Approximate values from a learned model for real and hypothetical materials (not simulated directly).

crystal  space group  theory  ε2^inter(1 eV)
Ca3 In4 Si2  C2/m, No. 12  ML-r²SCAN  18.3